compound; symmetry; theory; Drude plasma frequency [eV]
HfZr2Ir2ZnAl3; No. 38; ML-DFT (r2SCAN); 3.2
Zr4Rh3Cs; P4/mmm; ML-DFT (r2SCAN); 3.5